PdSn/InGaP2(110) by ML-DFT (r2SCAN) => interface energy 0.76 J/m^2
amorphous Y48Al43Be9 oxide by ML-DFT (r2SCAN) (remark: a learned potential made the glass) => formation energy -3.40 eV atom⁻¹